Surrogate-model predictions

| compound | theory | remark | work of separation [J/m2] |
|---|---|---|---|
| BaZrN₂(001) deposited on CaCd₂P₂(101̄1) | ML-r²SCAN+rVV10 | - | 0.95 |
| Cmcm ScSi(001) on P42/mnm GeO2(100) | ML-r²SCAN+rVV10 | this method failed a lab check: work of separation | 1.9 |
| F-43m TiNiSn(110) on Fm-3m SrF2(110) | ML-r²SCAN+rVV10 | - | 0.99 |
| AlInN₂(100) [wurtzite (11-20)] deposited on BaI₂(001) | ML-r²SCAN+rVV10 | - | 0.45 |